Q: What does ML-r2SCAN with HSE06 band edges give for the GaN(0001)/Nb₃Ga interface (remark: this method failed a lab check)?
A: The n-type Schottky barrier is 0.68 eV.

Q: What does ML-r2SCAN with HSE06 band edges give for the BAs(001)/Ti₃Pt₅ interface (remark: this method failed a lab check)?
A: The n-type Schottky barrier is 1.25 eV.